Estimates for ideal, clean interfaces

At the surrogate r²SCAN+rVV10 level, the B2 PrHg(110)/hexagonal MoTe2(0001) interface (remark: this method failed a lab check: work of separation) shows a work of separation of 0.94 J/m².
At the surrogate r²SCAN+rVV10 level, Ni(111) on Ti-ended Ti5Si3(10−11) (Mn5Si3 structure) (remark: this method has passed no lab check, and failed one on pairs that react) shows a work of separation of 4.28 J/m².
At the surrogate r²SCAN+rVV10 level, the cubic V3Sb(110)/tetragonal Zr2Ni(211) interface shows a work of separation of 4.39 J/m².
At the surrogate r²SCAN+rVV10 level, I4/mmm ZrH2(101) on Fm-3m Ag(110) shows a work of separation of 1.97 J/m².
At the surrogate r²SCAN+rVV10 level, the monoclinic Pt3Si(10-1)/cubic AlSb(110) interface (remark: this method failed a lab check: work of separation) shows a work of separation of 2.05 J/m².
At the surrogate r²SCAN+rVV10 level, the CsCl-type TiTc(111)/cubic TaIr3(100) interface shows a work of separation of 5.16 J/m².
According to surrogate r²SCAN+rVV10, the hexagonal Ti3Se4(10-10)/cubic V3Ge(100) interface has a work of separation of 2.43 J/m².
At the surrogate r²SCAN+rVV10 level, the hexagonal close-packed Os(10-10)/C49 ZrSi2(001) interface shows a work of separation of 4.43 J/m².
According to surrogate r²SCAN+rVV10, the TaN(001) (rock salt type)/AgMg(110) interface (remark: this method has passed no lab check, and failed one on pairs that react) has a work of separation of 1.56 J/m².
According to surrogate r²SCAN+rVV10, the orthorhombic Fe3Al2Si4(001)/tetragonal PtS(100) interface (remark: this method failed a lab check: work of separation) has a work of separation of 3.5 J/m².
At the surrogate r²SCAN+rVV10 level, the hexagonal PtSn(10-11)/tetragonal Th2N2Te(103) interface (remark: this method failed a lab check: work of separation) shows a work of separation of 1.52 J/m².
At the surrogate r²SCAN+rVV10 level, Pm-3m Pd3Sn(110) on Immm Nb3B4(001) shows a work of separation of 4.12 J/m².